Surrogate-model predictions for materials that may not exist:

ML-r2SCAN meta-GGA run on SrCuP₂Se₇ (C222₁) finished: pressure derivative of the band gap = -47 meV/GPa
ML-r2SCAN meta-GGA run on MgCd3S4 (I-42m), (102) surface finished: isotropic part of the surface stress tensor (positive for tension) = 0.06 N/m
ML-r2SCAN+rVV10 run on Ni₇Pd (Im3̄m) finished: total density of states (TDOS) at E_F = 1.25 per eV per atom
ML-r2SCAN meta-GGA run on Li₄Sc₅Ag₆P₁₀ (Pm) finished: VLT (10 nm film) = 35.4 %